# Learned estimates of DFT results for known or invented materials

Ti3Rh4Al4 (I-43m) by ML-DFT-r2SCAN => speed of longitudinal sound waves 6.13 km/s